Surrogate-model predictions

| Formula | Method | Work of separation [J/m^2] |
|---|---|---|
| K2PdCl4(100)/ZnSe(111)B interface | ML-r2SCAN+rVV10 | 0.5 |
| Fm-3m Au(111) on P3121 IrGe4(0001) | ML-r2SCAN+rVV10 | 2.2 |